formula  symmetry  case  method  remark  result
(102)-oriented monoclinic C₁₃H₅F₅O₂ surface  No. 4  -  ML-DFT-r2SCAN  -  surface energy per unit area 0.07 J/m^2
Rb2Zn6O7  P63/m  -  ML-DFT-r2SCAN  -  optical permittivity ε_opt 3.82
SrCa3Ni4(SeO4)8  C2  -  ML-r2SCAN+U  -  elastic shear modulus 32.6 GPa
monoclinic Na₄CdB₂Se₆  No. 4  -  ML-DFT-r2SCAN  -  hole eff. mass 2.27 mₑ
(101̄1)-oriented hexagonal Rh₂Y₅ surface  No. 194  -  ML-r2SCAN+rVV10  -  surface energy per unit area 1.30 J/m^2
La2Pt3Ge  Pmm2  -  ML-DFT-r2SCAN  -  estimated band-gap energy 0.00 eV
amorphous Ta61Zn23Mg10Pt6 oxide  -  -  ML-r2SCAN with HSE06's shift  a learned potential made the glass; this method failed a lab check  estimated Tauc band gap 4.56 eV
monoclinic YSc₂In₃Se₆  No. 12  substitutional F on the Se site, under the most favorable growth conditions for the defect  ML-r2SCAN+rVV10 with HSE06 band edges  further charges may be stable  formation energy with the Fermi level at midgap 1.65 eV
film of cubic Pd₃Sn(110) on triclinic HfZrO₄(001) [baddeleyite (001)]  -  -  ML-r2SCAN+rVV10 with HSE06 band edges  this method failed a lab check  Ec − EF at the interface 1.75 eV
(303̄1)-oriented hexagonal CsTi₃GaSb₄ surface  No. 191  -  ML-r2SCAN+rVV10  -  surface energy per unit area 0.56 J/m^2
amorphous Sn51Zn30W19 oxide  -  -  ML-r2SCAN+rVV10  a learned potential made the glass  ρ 6.47 g/cc
(011̄1)-oriented trigonal NaAgSc₂O₄ surface  No. 164  from the bulk band edges  ML-r2SCAN+U  -  ionisation energy 4.54 eV